Estimated by a model fitted to DFT

HfRu (111)/MgB$_{2}$ (10$\bar{1}$1) stack
functional: ML-estimated r2SCAN+rVV10
work of separation: 3.66 J/m²

TaN (10$\bar{1}$0) (P$\bar{6}$m2)/SiO$_{2}$ (100) (P4$_{1}$2$_{1}$2) stack
functional: ML-estimated r2SCAN+rVV10
remark: this method failed a lab check: work of separation
work of separation: 1.93 J/m²

Pt$_{2}$Si (112)/V$_{3}$Ge (110) stack
functional: ML-estimated r2SCAN+rVV10
work of separation: 4.62 J/m²

β-MoTe$_{2}$ (001)/Mo$_{3}$B$_{2}$ (100) stack
functional: ML-estimated r2SCAN+rVV10
work of separation: 1.92 J/m²

BiTaO$_{4}$ (010)/GaPO$_{4}$ (10$\bar{1}$0) stack
functional: ML-estimated r2SCAN+rVV10
work of separation: 0.25 J/m²

Pm-3m SrHg(111) on Pnma SrZnO2(001)
functional: ML-estimated r2SCAN+rVV10
remark: this method failed a lab check: work of separation
work of separation: 1.31 J/m²

Ru (0001)/WO$_{2}$ (111) stack
functional: ML-estimated r2SCAN+rVV10
remark: this method has passed no lab check, and failed one on pairs that react
work of separation: 2.82 J/m²

Pnma Pt2Ge3(001) on Cmcm BaPdS2(010)
functional: ML-estimated r2SCAN+rVV10
remark: this method failed a lab check: work of separation
work of separation: 1.19 J/m²

LaZn (100)/IrSi (101) stack
functional: ML-estimated r2SCAN+rVV10
work of separation: 3.11 J/m²

cubic NbN (100)/Hf$_{2}$Si (101) stack
functional: ML-estimated r2SCAN+rVV10
work of separation: 3.38 J/m²

cubic CdSe (100)/SiC (100) (F$\bar{4}$3m) stack
functional: ML-estimated r2SCAN+rVV10
work of separation: 2.93 J/m²

CoSi (100)/Be (10$\bar{1}$1) stack
functional: ML-estimated r2SCAN+rVV10
work of separation: 3.12 J/m²

Fd-3m ZnRh2O4(100) on Fm-3m SrSe(100)
functional: ML-estimated r2SCAN+rVV10
work of separation: 1.56 J/m²

Cu$_{3}$Al (001)/SeO$_{2}$ (100) stack
functional: ML-estimated r2SCAN+rVV10
remark: this method failed a lab check: work of separation
work of separation: 0.83 J/m²

Tb (0001)/YbPd (110) stack
functional: ML-estimated r2SCAN+rVV10
work of separation: 2.18 J/m²

BaHCl (101)/cubic CdSe (100) stack
functional: ML-estimated r2SCAN+rVV10
work of separation: 0.63 J/m²